ML-r2SCAN meta-GGA gives PbMn2Ga3 in Cmcm an interband contribution to ε2 at 2 eV of 24.
ML-r2SCAN meta-GGA predicts that CdZr(BO3)2 in R-3 has an elastic modulus (E) of 159 GPa.
ML-r2SCAN meta-GGA gives Sc5Sb2 in Cmcm a (ρλ)_max (worst transport axis) of 46 ×10⁻¹⁶ Ω m².
ML-HSE06+SOC gives InAs/ZnS0.5Te0.5 on InP(001) a predicted Eg(first layer) of 0.33 eV.
ML-r2SCAN meta-GGA gives a neutral Pd vacancy in La2Pd2Ga3 in C2/m (Pd-rich) a defect formation energy without geometry optimisation of 2.1 eV.
ML-r2SCAN meta-GGA gives Zn2CoIrPd2Rh2 in I-4m2 a minimum plasma energy ħω_p of 2.9 eV.
ML-r²SCAN+rVV10 gives EuThBr6 in C2/m a predicted Eg (direct) of 0.6 eV.
ML-r²SCAN+rVV10 gives Ba2FeSbTe5 in Pnma a predicted aV (lowest direct gap) of 1.4 eV.
ML-r²SCAN+rVV10 predicts that Tl3NpTe4 in Cmmm has an interband contribution to ε2 at 5 eV of 8.1.
ML-r2SCAN meta-GGA predicts that Y2Cu2Ni3 in C2/m has an imaginary permittivity ε″ at 633 nm of 20.
ML-r2SCAN meta-GGA predicts that Au8GaAl2 in C2/m has a ratio of bulk to shear moduli (K/G) of 5.2.
ML-r²SCAN+SOC gives Ba3ZrTa4O15 in Pc a r2SCAN band gap with spin-orbit coupling of 3.0 eV.
ML-r2SCAN meta-GGA gives Zr2OsPdSb2 in I-42d a predicted derivative of the band gap with respect to ln V of -0.7 eV.
ML-r2SCAN meta-GGA predicts that LaY2Ru3 in P-3m1 has an interband contribution to ε2 at 3 eV of 12.
ML-r2SCAN meta-GGA gives a neutral Vac_Se center in ZnMn2Se4 in Fd-3m (selenium chemical potential at its upper limit) a total magnetic moment change ΔM of 1.9 μ_B.
ML-r2SCAN meta-GGA gives Sc4PtCu2Al in R-3m an energy of cohesion of 4.8 eV per atom.
ML-r2SCAN meta-GGA predicts that CaAg2Ga3 in P6/mmm has a mean imaginary dielectric constant ε₂ due to interband transitions at wavelengths of 800 to 2500 nm of 30.
ML-r²SCAN+SOC predicts that Na2AgAlAs2 in Ibam has a hole-band spin splitting of 0.0 meV.
ML-r2SCAN meta-GGA predicts that OsSi4 in P-1 has a glass limit of κ_lat of 1.3 W/(m·K).
ML-r2SCAN meta-GGA predicts that LaYb3Pd3 in Pmm2 has an elastic stiffness constant C11 of 90 GPa.
ML-r²SCAN+U+rVV10 gives Cs2MnCl6 in Fm-3m a width of the widest forbidden frequency range between phonon bands of 66 cm-1.
ML-r2SCAN meta-GGA predicts that RbMnTe2 in I-4m2 has a largest atom-resolved magnetic moment of 4 μ_B.
ML-r2SCAN meta-GGA predicts that Ta2Ti7In5Cu2 in P-1 has an elastic stiffness constant C11 of 188 GPa.
ML-r2SCAN meta-GGA gives the (0 1 0) facet of Cr4InAgB2PbS12 in P-1 (from the bulk band edges) an electron affinity (EA) of 4.3 eV.